Predictions of a model fitted to DFT (not first-principles results)

When IrThGe₃ in I4mm is calculated with ML-PBEsol+SOC, the room-temperature resistivity is 38.1 μΩ-cm.